Estimated by a model fitted to DFT

ML-HSE06 gives Nb on the B sublattice as a nearest neighbour of substitutional Ga on the B site in h-BN in P63/mmc (remark: shallow levels aren't counted) a ε(+1/0) − E_V of 2.68 eV.